# A fitted model's guesses for known or invented materials

PtO(SO$_4$) (space group P-1) by ML-r²SCAN+U => hole mass 2.03 m_e